Estimated by a model fitted to DFT

ML-predicted r2SCAN+rVV10 run on P4/nmm TmOI(001) on top of Ibam SiS2(110) finished: work of separation = 0.17 J/m²
ML-predicted r2SCAN+rVV10 run on TiSi(110) (FeB structure) covered by Al(111) (remark: this method has passed no lab check, and failed one on pairs that react) finished: work of separation = 2.1 J/m²
ML-predicted r2SCAN+rVV10 run on Pm-3n V3Si(111) on P63/mmc Ho(0001) finished: work of separation = 3.38 J/m²
ML-predicted r2SCAN+rVV10 run on Pm-3n Nb3Pt(110) on P63mc CdSe(11-20) (remark: this method failed a lab check: work of separation) finished: work of separation = 2.22 J/m²